According to ML-r2SCAN with HSE06 band edges, N_{S} in RhSbS3 (R-3) (remark: further charges may be stable) has a (0/1-) CTL above the VBM of 0.17 eV.
At the ML-HSE06 level, Cr_{Mg} in ordered Mg0.75Hg0.25S (P-43m) (remark: further charges may be stable) shows a (0/1-) CTL above the VBM of 2.74 eV.
According to ML-r2SCAN with HSE06 band edges, interstitial F in Sr2(SO4)F2 (C2/c) (remark: further charges may be stable) has a (0/1-) CTL above the VBM of 2.06 eV.
At the ML-HSE06 level, Mg on Sb's site in YPtSb (F-43m) (remark: further charges may be stable) shows a (0/1-) CTL above the VBM of 0.03 eV.
According to ML-HSE06, Si_{As} in Ca5Ga2As6 (Pbam) (remark: further charges may be stable) has a (0/1-) CTL above the VBM of 0.39 eV.
According to ML-r2SCAN with HSE06 band edges, Nb_{W} in Ca4TiW7O20 (P2/c) (remark: further charges may be stable) has a (0/1-) CTL above the VBM of 0.97 eV.
According to ML-r2SCAN with HSE06 band edges, C_{As} in löllingite (iron diarsenide) (remark: further charges may be stable) has a (0/1-) CTL above the VBM of 0.90 eV.
According to ML-r2SCAN with HSE06 band edges, Co_{Mg} in Ba2Mg(ScO3)2 (R-3m) (remark: further charges may be stable) has a (0/1-) CTL above the VBM of 3.90 eV.
According to ML-HSE06, Cl_{O} in AuAsO4 (C2/c) (remark: further charges may be stable) has a (0/1-) CTL above the VBM of 3.19 eV.
At the ML-HSE06 level, Sn_{Bi} in LaMg3Bi3 (R-3) (remark: further charges may be stable) shows a (0/1-) CTL above the VBM of 0.04 eV.
According to ML-r2SCAN+rVV10 with HSE06 band edges, Fe_{Sb} in antimony triselenide (C2/m) (remark: further charges may be stable) has a (0/1-) CTL above the VBM of 0.29 eV.
According to ML-HSE06, V_{Bi} in Bi3ScS6 (P21/m) (remark: further charges may be stable) has a (0/1-) CTL above the VBM of 0.40 eV.
According to ML-HSE06, Cu_{O} in rocksalt magnesia (remark: further charges may be stable) has a (0/1-) CTL above the VBM of 4.64 eV.
According to ML-r2SCAN+rVV10 with HSE06 band edges, N_{Te} in ordered Hg0.4Zn0.6Te (P3221) (remark: further charges may be stable) has a (0/1-) CTL above the VBM of 0.05 eV.
At the ML-HSE06 level, N_{S} in AgBiSCl2 (Cmcm) (remark: further charges may be stable) shows a (0/1-) CTL above the VBM of 0.44 eV.
At the ML-HSE06 level, Cr_{Mg} in rocksaline MgMoN2 (remark: further charges may be stable) shows a (0/1-) CTL above the VBM of 0.85 eV.
According to ML-r2SCAN+rVV10 with HSE06 band edges, K on Au's site in Au2(SeO3)2(SeO4) (Cmc21) (remark: further charges may be stable) has a (0/1-) CTL above the VBM of 1.37 eV.
At the ML-HSE06 level, O_{As} in Mg4Si2HgAs10 (Imm2) (remark: further charges may be stable) shows a (0/1-) CTL above the VBM of 0.69 eV.
According to ML-r2SCAN with HSE06 band edges, Ag vacancy in AgZn2InS4 (I-4) (remark: further charges may be stable) has a (0/1-) CTL above the VBM of 0.16 eV.
According to ML-DD-RSH-CAM, Li_{Sr} in orthorhombic strontium hafnate (Pnma) (remark: further charges may be stable) has a (0/1-) CTL above the VBM of 1.80 eV.
At the ML-r2SCAN+rVV10 with HSE06 band edges level, Cr on Ge's site in BaCu2GeTe4 (P3121) (remark: further charges may be stable) shows a (0/1-) CTL above the VBM of 0.58 eV.
At the ML-r2SCAN+rVV10 with HSE06 band edges level, As_{Se} in La4N2Se3 (C2/c) (remark: further charges may be stable) shows a (0/1-) CTL above the VBM of 0.95 eV.
At the ML-DD-RSH-CAM level, V_{Cl} in BiAlSCl4 (P4/m) (remark: further charges may be stable) shows a (0/1-) CTL above the VBM of 3.71 eV.
At the ML-HSE06 level, Fe_{Sn} in kiddcreekite Cu6SnWS8 (remark: further charges may be stable) shows a (0/1-) CTL above the VBM of 0.32 eV.
At the ML-DD-RSH-CAM level, Sb_{Te} in CaY2HfTe6 (C2/m) (remark: further charges may be stable) shows a (0/1-) CTL above the VBM of 0.37 eV.
According to ML-r2SCAN+rVV10 with HSE06 band edges, O on Cl's site in Rb2PuCl6 (Fm-3m) (remark: further charges may be stable) has a (0/1-) CTL above the VBM of 2.09 eV.
According to ML-r2SCAN with HSE06 band edges, Cs_{F} in Cs2AgF3 (C2/c) (remark: further charges may be stable) has a (0/1-) CTL above the VBM of 3.38 eV.
According to ML-HSE06, S_{P} in AgGa3P2Se2 (P-4m2) (remark: further charges may be stable) has a (0/1-) CTL above the VBM of 1.56 eV.
At the ML-HSE06 level, Sb_{Te} in Zn3BeTe4 (P-43m) (remark: further charges may be stable) shows a (0/1-) CTL above the VBM of 0.41 eV.
At the ML-r2SCAN+rVV10 with HSE06 band edges level, interstitial H in Ag3NbSe2S2 (Cmm2) (remark: further charges may be stable) shows a (0/1-) CTL above the VBM of 1.46 eV.
At the ML-r2SCAN with HSE06 band edges level, Fe_{Mg} in chalcopyrite magnesium germanium phosphide (remark: further charges may be stable) shows a (0/1-) CTL above the VBM of 1.71 eV.
According to ML-HSE06, As_{S} in CaHfGe2S6 (P2/m) (remark: further charges may be stable) has a (0/1-) CTL above the VBM of 0.91 eV.